{"compound": "Fm-3m NaF(100) on I4/mcm Nb5Ge3(110), fit 2", "method": "ML-r2SCAN+rVV10", "remark": "this method failed a lab check", "work of separation [J/m²]": 0.77}
{"compound": "hexagonal TaSi2(0001)/orthorhombic AuSn4(010) stack", "method": "ML-r2SCAN+rVV10", "remark": "this method failed a lab check", "work of separation [J/m²]": 1.84}